Machine-learning estimates, not calculations

tungstenite (tungsten disulphide) (P63/mmc, No. 194), Mg-F pair (Mg_W–F_S) by ML-HSE -> pairing energy (> 0 is attractive) for neutral pair from neutral constituents 2.42 eV
beta-silicon nitride, Zr-Ge pair (Zr_Si–Ge_Si) by ML-estimated HSE -> pairing energy (> 0 is attractive) for (Ge_Si–Zr_Si)′′ from Ge_Si′′ + Zr_Si^{×} 0.65 eV
monoclinic HfO2 (P21/c), In on Hf's site next to Ni on Hf's site by ML-estimated HSE -> pairing energy (> 0 is attractive) for neutral pair from neutral constituents 0.66 eV
zircon-type ZrSiO4, Zn interstitial migration, net charge 0 by estimated HSE -> migration barrier 0.39 eV